compound & symmetry & method & IP [eV] \\
\hline
Mn$_{5}$Ba$_{6}$O$_{13}$ (11-2) & C2, #5 & ML-DFT-r2SCAN & 3.09 \\